At the ML-r2SCAN meta-GGA level, tetragonal PdIr2Ge2 (#139) shows a B of 207 GPa.
At the ML-r2SCAN meta-GGA level, triclinic BaY3F11 (#2) shows a B of 84 GPa.
According to ML-r²SCAN+U, V4O7F5 (P1) has a B of 29 GPa.
According to ML-r2SCAN meta-GGA, tetragonal CrPd6Au2 (#136) has a B of 171 GPa.
At the ML-r²SCAN+U level, ZnNiRuO4 (Imma) shows a B of 181 GPa.
According to ML-r2SCAN meta-GGA, monoclinic Mg2Sn3O8 (#12) has a B of 115 GPa.
At the ML-r2SCAN meta-GGA level, orthorhombic ScHfIr (#62) shows a B of 132 GPa.
At the ML-r2SCAN meta-GGA level, tetragonal VSb6Si (#123) shows a B of 58 GPa.
According to ML-r2SCAN meta-GGA, tetragonal Ag4SiP8 (#88) has a B of 79 GPa.
At the ML-r2SCAN meta-GGA level, orthorhombic Cu2GeTe2Se (#44) shows a B of 60 GPa.
According to ML-r2SCAN meta-GGA, Rh3Sb2 (P-3m1) has a B of 160 GPa.
According to ML-r2SCAN meta-GGA, rhombohedral Mg2SbIrO6 (#146) has a B of 182 GPa.
At the ML-r2SCAN meta-GGA level, triclinic Ce2AuP2O (#2) shows a B of 73 GPa.
At the ML-r2SCAN meta-GGA level, orthorhombic Pd5Al (#65) shows a B of 181 GPa.
At the ML-r2SCAN meta-GGA level, triclinic SrY3Si4 (#2) shows a B of 76 GPa.
At the ML-r²SCAN+U level, tetragonal Cs4HfCu2Mo3O18 (#119) shows a B of 29 GPa.